Estimated by a model fitted to DFT

Compound	Functional	Work of separation [J/m²]
P6/mmm FeSn(10-10) on Pnma Cr3C(001)	ML-estimated r²SCAN+rVV10	3.79